Estimates for ideal, clean interfaces

According to ML-estimated r2SCAN+rVV10, MgTe2O5 (001) on CuGaS2 (110) has a work of separation of 0.57 J m⁻².
According to ML-estimated r2SCAN+rVV10, Cu2SnTe3 (121) on Be (10-10) has a work of separation of 1.04 J m⁻².
According to ML-estimated r2SCAN+rVV10, Ta2C (01-11) on MnO2 (110) (remark: this method failed a lab check: work of separation) has a work of separation of 3.09 J m⁻².
According to ML-estimated r2SCAN+rVV10, P-6m2 ZrTe(10-10) on Fd-3m Si(110) (remark: this method failed a lab check: work of separation) has a work of separation of 0.89 J m⁻².
At the ML-estimated r2SCAN+rVV10 level, CuScO2 (11-20) on CsCl (100) shows a work of separation of 0.64 J m⁻².
At the ML-estimated r2SCAN+rVV10 level, Ti5Si4 (100) on Ti3B4 (001) shows a work of separation of 3.31 J m⁻².
At the ML-estimated r2SCAN+rVV10 level, P4/mmm MnIr(101) on Im-3m Ta(110) shows a work of separation of 4.84 J m⁻².
At the ML-estimated r2SCAN+rVV10 level, P-4m2 AlInP2(100) [zincblende (110)] on P-3m1 SrMg2As2(0001) shows a work of separation of 0.9 J m⁻².
According to ML-estimated r2SCAN+rVV10, Pnma IrGe(001) on I4/mmm TiAl3(001) has a work of separation of 3.43 J m⁻².
According to ML-estimated r2SCAN+rVV10, YCrO3 (001) on LaTaO4 (001) has a work of separation of 1.97 J m⁻².
At the ML-estimated r2SCAN+rVV10 level, Ti3O (10-10) on B6O (10-11) (remark: this method failed a lab check: work of separation) shows a work of separation of 3.9 J m⁻².
At the ML-estimated r2SCAN+rVV10 level, Aea2 Si2CN4(100) on Fm-3m Rb2O(111) shows a work of separation of 0.53 J m⁻².